Machine-learning estimates, not calculations

## θ-alumina (space group C2/m, #12), W_i migration, singly positive
ML-estimated HSE06 results
migration barrier: 0.84 eV

## 3C-silicon carbide (space group F-43m, #216), Co–vacancy pair moving on the Si sublattice, singly positive
surrogate HSE06 results
migration barrier: 5.92 eV

## rutile titanium dioxide (space group P4_2/mnm, #136), Ta–vacancy pair moving on the Ti sublattice, triply negative
surrogate r2SCAN results
migration barrier: 2.45 eV

## ZrO2 (space group P42/nmc), Ge migration by the interstitial mechanism, tetragonal, charge +4
ML-r2SCAN results
migration barrier: 2.43 eV

## ZnTe (space group F-43m), Sr migration by the interstitial mechanism, zinc-blende, charge +2
surrogate r2SCAN results
migration barrier: 1.3 eV

## zinc blende gallium phosphide (space group F-43m, #216), W_i migration, net charge 0
ML-predicted r2SCAN results
migration barrier: 1.35 eV

## zinc blende indium phosphide (space group F-43m, #216), Cl_i migration, triply positive
ML-estimated r2SCAN results
migration barrier: 1.6 eV

## polar orthorhombic hafnium oxide (space group Pca2_1, #29), In_i migration, singly positive
estimated r2SCAN results
migration barrier: 1.76 eV